Values estimated by a neural network for known or invented materials (not first-principles results).

Compound & Symmetry & System & Method & Remark & Result \\
\hline
ScCuIn$_{2}$ & P4/mmm, No. 123 & - & ML-r²SCAN & - & CIE 1976 lightness 79 \\
SrAl(BO$_{3}$)F$_{2}$ & P$\bar{6}$2c, No. 190 & - & ML-r²SCAN & - & conduction-band Fröhlich electron–phonon coupling constant 3.6 \\
SrTiN$_{2}$ & P4/nmm, No. 129 & N$_{Ti}$ center & ML-DD-RSH-CAM & further charges may be stable & E$_{CBM}$ - E(1+/0) 1.1 eV \\
Sr$_{3}$LaFe$_{4}$Ni$_{2}$O$_{12}$ & P1, No. 1 & - & ML-r²SCAN+rVV10 & - & spin polarisation at the Fermi level 0 % \\
(11-22) 6H-perovskite Ba3CeRu2O9 surface & - & from the bulk band edges & ML-r²SCAN & - & E$_{vac}$ − E$_{CBM}$ 2.8 eV \\
LuMgAl2Ga2 & P-3m1 & - & ML-r²SCAN & - & ρλ along the worst axis 17 ×10⁻¹⁶ Ω m² \\
HVSi2Se6 & Pm-3 & - & ML-r²SCAN+U & - & Pugh's ratio B/G 1.6 \\
PaTa$_{21}$As$_{16}$ & Cccm, No. 66 & - & ML-r²SCAN & - & ε$_{2}$ at 1.5 eV excluding the intraband (Drude) term 29 \\
MnPtAu$_{2}$ & I4/mmm, No. 139 & - & ML-r²SCAN & - & C13 146 GPa \\
Ti6Ir5Ge & C2/m & - & ML-r²SCAN & - & T$_{lum}$ (film thickness 10 nm) 16 % \\
In$_{2}$MgIr$_{2}$ & Immm, No. 71 & - & ML-r²SCAN & - & ε$_{2}$ at 2 eV excluding the intraband (Drude) term 13 \\
Ba$_{2}$MgS$_{3}$ & Pnma, No. 62 & - & ML-r²SCAN & - & V/N 28 Å³ per atom \\